Output of a DFT surrogate:

Within an ML model of the study of a defect (r2SCAN, against HSE06's band edges), hydrogen in an interstitial position (H(i)) in orthorhombic RaNb2O4 (radium niobium oxide) in #19 (remark: further charges may be stable) is found to have a defect formation energy at mid-gap under the most favorable growth conditions of 1.31 eV.